Estimates for ideal, clean interfaces

According to ML-predicted r²SCAN+rVV10, CaTi2O4(010) [Cmcm]/AgScO2(01-12) [R-3m] (remark: this method failed a lab check: work of separation) has a work of separation per unit area of 1.91 J m-2.